ML estimates for known or invented materials (not first-principles results)

crystal; method; remark; valence offset (film less substrate) [eV]
cubic GaSb(100) grown on tetragonal Cs₂HgO₂(001); ML-r2SCAN+rVV10 with HSE06 band edges; -; 1.05
monoclinic ZnSiO₃(100) grown on cubic GaSb(100), lattice match 2; ML-r2SCAN+rVV10 with HSE06 band edges; -; -3.84
rhombohedral KPrTe₂(101̄4) grown on monoclinic Ga₄GeO₈(001); ML-r2SCAN+rVV10 with HSE06 band edges; 4f levels left out; 3.33
orthorhombic TlI(010) grown on orthorhombic BiNbO₄(010); ML-r2SCAN+rVV10 with HSE06 band edges; -; 1.43
trigonal Cs₂PtC₂(101̄0) grown on trigonal BaSb₂O₆(101̄2); ML-r2SCAN+rVV10 with HSE06 band edges; -; 4.35
monoclinic ScAl₃N₄(010) [wurtzite (11-20)] grown on cubic AlAs(110); ML-r2SCAN+rVV10 with HSE06 band edges; -; -1.78
trigonal MgBe₂N₂(0001) grown on cubic SrZrO₃(110), lattice match 4; ML-r2SCAN+rVV10 with HSE06 band edges; -; 2.19
HfO₂(110) (Pca2₁) grown on cubic GaP(100); ML-r2SCAN+rVV10 with HSE06 band edges; -; -3.38